Zr3Sb4Zn2 (P-3m1) / ML-r2SCAN meta-GGA / predicted band gap E_g: 0.0 eV
crystalline Sr3Au/amorphous HfSiO4 / ML-r2SCAN meta-GGA (remark: a learned potential made the glass) / W_sep (unrelaxed): 2.4 J/m^2
ScCoAl (Cmcm) / ML-r2SCAN meta-GGA / ρ(300 K): 33 uOhm cm
PtAs2 (platinum diarsenide) (Pa-3), chromium on the arsenic site (CrAs), at the chemical potential limit most favorable to the defect / ML-r2SCAN with HSE06 band edges (remark: further charges may be stable) / formation energy with the Fermi level at midgap: 1.8 eV
TlInO3 (Pm), hydrogen interstitial (H_i) / ML-HSE06 hybrid DFT (remark: further charges may be stable) / ε(1+/0) − E_v: 1.4 eV
GaNi2Bi (Fm-3m) / ML-r2SCAN+rVV10 / predicted band gap E_g: 0.0 eV
Hf2ZrN (Cmmm) / ML-PBEsol + SOC / ρ(300 K): 24 uOhm cm
Ag2SbSe3(20-3) slab (C2/m) / ML-r2SCAN meta-GGA / surface energy per unit area: 0.2 J/m^2
BaGeTeO6(11-20) slab (P312), from the bulk band edges / ML-HSE06 hybrid DFT / ionization energy: 8.7 eV
glassy 92.1SiO2-4.7Ta2O5-3.1TiO2 (mol%) / ML-r2SCAN meta-GGA (remark: a learned potential made the glass) / predicted band gap E_g including band-tail states: 4.3 eV
Co0.69Mg0.12Zr0.11Fe0.08 glass / ML-r2SCAN meta-GGA (remark: a learned potential made the glass) / material density: 7.4 g/cc
AuSbO4 (Cc) / ML-r2SCAN meta-GGA / hole effective mass: 3 m_0
ordered Sn0.5Ge1.5O3(01-12) slab (R3) / ML-r2SCAN meta-GGA / ΔE_NH3* (r2SCAN): -1.2 eV
K3PaU2O9 (P-3m1), U–Pa antisite pair, charge: 0 / ML-r2SCAN meta-GGA / E_f (close antisite pair): 0.2 eV
Sr-ended SrZrO3 (010) (orthorhombic perovskite structure) covered by Sn (100) / ML-r2SCAN+rVV10 (remark: this method failed a lab check) / work of interfacial separation per unit area: 0.7 J/m^2
ML HfSe2 supported on TaSe2 / ML-r2SCAN+rVV10 / W_ad (unrelaxed): 0.3 J/m^2
As0.59Ge0.27Se0.14 glass / ML-r2SCAN+rVV10 (remark: a learned potential made the glass) / Young modulus: 36 GPa
amorphous SiO2/HfO2 with an oxide layer of 50% B and 50% Tm / ML-r2SCAN meta-GGA (remark: a learned potential made the glass; this method failed a lab check; the HfO2 is largely crystalline) / ΔV_T: -0.19 V
La3P2Te(0001) slab (P-3m1) / ML-r2SCAN meta-GGA / ΔE_H2O* (r2SCAN): -1.2 eV
Ca6ErGa(BO3)6 (R-3), (11-20) surface / ML-r2SCAN meta-GGA / surface energy per unit area: 1.1 J/m^2
S0.56La0.21Ge0.18Ga0.05 glass / ML-r2SCAN+rVV10 (remark: a learned potential made the glass) / Young modulus: 42 GPa
Fm-3m Au(110) on Fm-3m NaCl(100) / ML-r2SCAN+rVV10 with HSE06 band edges (remark: this method failed a lab check) / n-type SBH: 3.1 eV
Sr4Nb2O9 (P63/m) / ML-r2SCAN meta-GGA / high-frequency dielectric constant ε_∞: 3.6
Cs2Rb3OsO6 (C2/m) / ML-r2SCAN meta-GGA / high-frequency dielectric constant ε_∞: 4.5